Estimates, from a fitted model

ML-estimated highest phonon frequency [cm⁻¹]
PdO₀.₅₂Se₀.₄₈ = 510
Na₂Be(WO₄)₂ = 1100
SrGaGeH = 1100
CaSi2(RhO4)2 = 970
BeSe₀.₈₆S₀.₁₄ = 600
Na₂PtN₂ = 810
AgTe₄S = 260
Sr₃Nb₂ZnO₉ = 820
Ca₂CuMoO₆ = 820
PrMg₂Fe₂ = 300
Li₆NCl₃ = 670
Cs2DyWBr9 = 240
Sr₃Sb₂O₉ = 780
Ca2Ta4WCo9O24 = 840
LiY₀.₆Yb₀.₄F₄ = 550
Ba₂Ca(FeO₃)₂ = 680
TiS₁.₈₂Se₀.₁₈ = 370
Ce₃.₇₆La₀.₂₄Sb₃ = 170
CrC₈ = 1500
ordered Sn₀.₅Ge₀.₅O₂ = 850
Pb2Co(AlO3)2 = 860
Cd₀.₇₄Ca₀.₂₆O (Fm3̄m, no. 225) = 400
Be3P2 = 680
Be2Si = 540
NaScP2Se7 = 490
PrOF = 440
Te₂MnAgO₈ = 840
Mn₅As₂O₁₁ = 880
CrAgAs₂S₆ = 450
Sr2CuWS6 = 460
Ti0.4V0.6S = 390
Tl₉CrSb₆Cl₃₀ = 310